compound, space group, theory, average electron effective mass [mₑ]
rhombohedral U₃NaRb₃S₈, #166, ML-r2SCAN+rVV10, 4.8
tetragonal VLi₃S₄, #121, ML-r2SCAN, 2.34
monoclinic Fe₃O₂F₅, #9, ML-r2SCAN+U, 19.7
H5C10S2I2Br2N, P21, ML-r2SCAN+rVV10, 4.8
trigonal Al₃SiCN₃, #156, ML-r2SCAN, 0.41
tetragonal SnAlAsO₄, #84, ML-r2SCAN+rVV10, 0.69
trigonal CaMnS₂O₈, #164, ML-r2SCAN+U, 1.36
rhombohedral Zn₂BaK₂F₈, #166, ML-r2SCAN, 0.56
triclinic ZrLiSb₅Te₃S₇, #2, ML-r2SCAN, 0.39
La3Bi5O8I4Cl4, Pmm2, ML-r2SCAN+rVV10, 0.39
triclinic Hf₄YO₉, #1, ML-r2SCAN, 3.1
tetragonal Cu₂SbAlS₄, #82, ML-r2SCAN, 0.91
triclinic AlGeO₃, #1, ML-r2SCAN+U, 0.84
orthorhombic Hg₂AsI, #51, ML-r2SCAN+rVV10, 0.113
Nd3AuO6, P-1, ML-r2SCAN, 1.79
orthorhombic ordered OsGa₂.₅Al₀.₅, #35, ML-r2SCAN, 0.95
monoclinic Zn₄Nb₃K₂AtCl₁₇, #15, ML-r2SCAN+rVV10, 12.9
tetragonal MgLiCsS₂, #119, ML-r2SCAN+rVV10, 0.39
tetragonal Au₃₁AgIn₂S₁₈, #115, ML-r2SCAN+rVV10, 0.44
monoclinic K₄P₂S₆·4H₂O, #14, ML-r2SCAN, 0.94
triclinic ZnH₈C₇N₅O₁₁, #2, ML-r2SCAN+rVV10, 13.3
schafarzikite-type NiSb₂O₄, -, ML-r2SCAN, 1.06
tetragonal Si₂OSeS₂, #118, ML-r2SCAN, 0.52
orthorhombic manganese tungsten oxide (MnWO₄), #52, "ML-r2SCAN, without spin-orbit coupling, over all directions", 2.9